Rough figures, taken from calculations and perturbed at random

{"formula": "bulk hexagonal BN", "case": "boron in place of one nitrogen atom next to an oxygen atom occupying a nitrogen site", "xc": "approximate HSE06", "binding energy with pair and constituents neutral [eV]": 2.77}
{"formula": "3C-SiC", "case": "substitutional O on the C site in the first coordination shell of a vacancy on the C sublattice", "xc": "approximate HSE06", "pair binding energy (O_C(+2) + v_C(0) → O_C–v_C(+2)) [eV]": 1.14}
{"formula": "diamond", "case": "substitutional As on the C site immediately neighbouring a single Mg atom replacing C", "xc": "approximate HSE06", "energy gain upon As_C(+1) + Mg_C(-1) → As_C–Mg_C(0) [eV]": 2.3}
{"formula": "Hf0.5Zr0.5O2 in hafnia's polar orthorhombic form, with Hf and Zr in alternate (001) planes", "case": "vacancy of O next to a vacancy of Zr", "xc": "approximate HSE06", "remark": "the host may rearrange around v_O–v_Zr(0); v_Zr can rearrange into a lower defect", "binding energy (positive if they attract) (v_O(+2) + v_Zr(-2) → v_O–v_Zr(0)) [eV]": 2.02}
{"formula": "cubic Sc2O3", "sg": "Ia-3", "case": "nearest-neighbour pair of N on the O sublattice and the Al_Sc substitutional defect", "xc": "approximate HSE06", "binding energy for Al_Sc(0) + N_O(-1) → Al_Sc–N_O(-1) [eV]": -0.05}
{"formula": "wurtzite AlN", "case": "C_N substitution next to Si substituting for Al", "xc": "approximate HSE06", "remark": "C_N(+5) may not be converged", "complex binding energy with E_F at the valence band's top [eV]": -1.02}
{"formula": "monoclinic ZrO2", "sg": "P21/c", "case": "Ga in place of one Zr atom next to Mg in place of one Zr atom", "xc": "approximate HSE06", "remark": "the host may rearrange around Ga_Zr–Mg_Zr(0)", "binding energy (attraction positive) for Ga_Zr(0) + Mg_Zr(0) → Ga_Zr–Mg_Zr(0) [eV]": 0.93}
{"formula": "monoclinic HfO2", "case": "Ca_Hf-Si_Hf complex", "xc": "approximate HSE06", "remark": "the host may rearrange around Ca_Hf–Si_Hf(0); the host may rearrange around Ca_Hf(0)", "energy gain upon Ca_Hf(0) + Si_Hf(0) → Ca_Hf–Si_Hf(0) [eV]": 1.25}
{"formula": "hexagonal La2O3", "case": "Al_La-Al_La pair", "xc": "approximate HSE06", "defect-pair binding energy for Al_La(0) + Al_La(0) → Al_La–Al_La(0) [eV]": 0.13}
{"formula": "B1 MgO", "case": "vacancy left by a missing O atom in the first coordination shell of the H interstitial", "xc": "approximate HSE06", "remark": "the atom fills the vacancy", "binding energy (positive if they attract) (between neutral defects) [eV]": 2.76}
{"formula": "zinc-blende GaAs", "case": "As substituting for Ga paired with a Cu_Ga substitution", "xc": "approximate HSE06", "fixed-charge binding energy for As_Ga(+2) + Cu_Ga(-1) → As_Ga–Cu_Ga(+1) [eV]": 0.85}
{"formula": "wurtzite ZnO", "sg": "P63mc", "case": "Ga_Zn-Ga_Zn complex", "xc": "approximate HSE06", "binding energy of the neutral pair [eV]": -0.63}
{"formula": "alpha-quartz SiO2", "sg": "P3221", "case": "P at a Si site next to a F atom at an interstitial site", "xc": "approximate HSE06", "remark": "the host may rearrange around P_Si–F_i(-2); F_i can rearrange into a lower defect", "binding energy (positive if they attract) (P_Si(-1) + F_i(-1) → P_Si–F_i(-2)) [eV]": 0.3}
{"formula": "monoclinic Ga2O3", "case": "Hf on Ga's site next to a vacancy of O", "xc": "approximate HSE06", "binding energy (positive if they attract) (Hf_Ga(+1) + v_O(0) → Hf_Ga–v_O(+1)) [eV]": -0.5}
{"formula": "bulk 2H-MoS2", "case": "W replacing a Mo atom paired with a S vacancy", "xc": "approximate HSE06", "neutral-state association energy [eV]": 0.13}
{"formula": "InGaZnO4", "sg": "P2/m", "case": "1NN complex of the Zn_Ga substitutional defect with Hf occupying one In site, an ordered alloy", "xc": "approximate HSE06", "binding energy when E_F lies at the conduction band's bottom [eV]": 0.28}